Task: estimate the ML-DFT-HSE06 result for CdGd₂O₄ [Fd-3m].
Answer: estimated min. direct gap 3.60 eV

Q: What does ML-DFT-HSE06 give for BaSrCeZrO6 [P21]?
A: The estimated min. direct gap is 4.27 eV.

Task: estimate the ML-r2SCAN+rVV10 result for BaNiScSe₃ [P-1].
Answer: estimated min. direct gap 0.31 eV

Q: What does ML-DFT-HSE06 give for Na₂Cr₂TiTe₆ [C2/m]?
A: The estimated min. direct gap is 0.67 eV.

Task: estimate the ML-DFT-r2SCAN result for BaCuSi2As3 [Pnma].
Answer: estimated min. direct gap 0.80 eV

Q: What does ML-DFT-r2SCAN give for TaGeP3O12 [R3c]?
A: The estimated min. direct gap is 4.47 eV.

Q: What does ML-r2SCAN+rVV10 give for Rb₂KPaS₄ [P2/m]?
A: The estimated min. direct gap is 1.79 eV.

Task: estimate the ML-r2SCAN+rVV10 result for Sn₃(BO₃)₄ [R-3].
Answer: estimated min. direct gap 3.95 eV

Q: What does ML-HSEsol give for Ag₄SnSe₄ [I-42m]?
A: The estimated min. direct gap is 0.61 eV.

Q: What does ML-DFT-r2SCAN give for CaZn₂O₃ [Pmn2₁]?
A: The estimated min. direct gap is 2.04 eV.

Q: What does ML-DFT-HSE06 give for Sb10H10O6 [P-1]?
A: The estimated min. direct gap is 1.62 eV.

Task: estimate the ML-DFT-r2SCAN result for Be₃TeO₆ [Pna2₁].
Answer: estimated min. direct gap 3.88 eV